Read every value below as a machine-learned estimate of what the stated method would give, not as a calculation or measurement. Some random noise has been added.

Note that the ML-HSE06 hybrid DFT pair binding energy (neutral charge states, negative if unbound) for the first-neighbour pair formed by one Ni atom adsorbed on the sheet and Si on the W sublattice in monolayer WS$_2$ is 2.65 eV.
According to ML-HSE06 hybrid DFT, the binding energy (positive if they attract) (between neutral defects) for La on Ge's site next to Na on Si's site in zinc-blende SiGe (F-43m, an ordered alloy) equals 2.58 eV.
Within the ML-HSE06 hybrid DFT approximation, the E$_b$ (neutral defects, > 0 is attractive) for an Ag–Sb defect pair (Ag$_\text{i}$–Sb$_\text{Ge}$) in zinc blende Si$_{0.5}$Ge$_{0.5}$ (F$\bar{4}$3m, #216, an ordered alloy) takes the value 0.8 eV.
In the case of the ZrW$_2$/Si (110) heterointerface hosting one Sb atom in place of a host Si atom (remark: an idealized interface), the segregation energy (minimum dopant energy over interface sites minus its energy within the semiconductor) from ML-r2SCAN meta-GGA is -1.0 eV.
The value we adopt for the ML-r2SCAN meta-GGA bulk-to-interface segregation energy of the Mg_Si substitutional defect in the interfacial region of NbGe$_2$/Si (111) (remark: an idealized interface) is about -3.0 eV.
Question: For MoO$_3$ (100) (molybdite structure) coated with Cu (111), with 5.8 atoms/nm² of H at the boundary (remark: this method failed a lab check: a work of adhesion's change between two substrates), what is the relaxed separation energy per unit area in ML-r2SCAN+rVV10? Answer: 0.9 J/m^2.
Modelling Br on Ge's site next to interstitial Ru in diamond-cubic Ge (Fd-3m) with ML-HSE06 hybrid DFT, one finds that the E<sub>bind</sub> (energy released on pairing) for neutral defects is 2.0 eV.
Evaluating the interstitial binding energy (relative to the existing neutral cluster and a distant neutral interstitial, positive if bound) for the complex formed when the Cr interstitial joins a single Te4V defect in silicon with ML-HSE06 hybrid DFT gives 0.5 eV.
ML-HSE06 hybrid DFT predicts the attachment energy (one extra neutral interstitial joining a neutral cluster, positive if bound) for the Pt interstitial trapped by the N2V cluster in diamond-cubic Ge (Fd-3m) to be 3.0 eV.
The ML-HSE06 hybrid DFT functional places the E_bind for neutral defects (positive if bound) for Au on Si's site next to interstitial Nb in α-quartz SiO2 (P3221) at 10.51 eV.
According to ML-r2SCAN meta-GGA, the segregation energy per atom (most stable interface position minus a position inside the semiconductor) for the Te-on-Si substitution at the Si (111) face beneath a layer of YGa$_6$ (remark: an idealized interface) equals -2.1 eV.
The ML-HSE06 hybrid DFT number for the binding energy for neutral defects (energy released on pairing) of the tellurium–selenium complex (Te_N–Se_N) in beta-Si3N4 is about 0.6 eV.
Note that the ML-HSE06 hybrid DFT pair binding energy for neutral pair from neutral constituents (energy cost of separating the pair) for the complex formed by an Au dopant on a Sn site and a Be dopant on a Sn site (AuSn–BeSn) in tetragonal SnO is about 0.7 eV.
The entry for an extra Ru atom between lattice sites attached to a dopant-vacancy complex of composition Ge2V in silicon records the ML-HSE06 hybrid DFT interstitial trapping energy (energy before capture minus energy after, neutral charge states throughout) as 3.53 eV.
Result for the Sn (100)/Al$_2$O$_3$ (100) (β-gallia structure) interface with 6.1e14 atoms/cm² of F (remark: this method failed a lab check: a work of adhesion's change between two substrates), ML-r2SCAN+rVV10 level, work of separation: 0.47 J/m^2.
In ML-r2SCAN meta-GGA, the dopant segregation energy (best interface site relative to the semiconductor interior, negative if the interface is preferred) associated with the VSi$_2$ (CrSi2 type)/Si (110) interface with a single N atom replacing Si (remark: an idealized interface) is -2.92 eV.
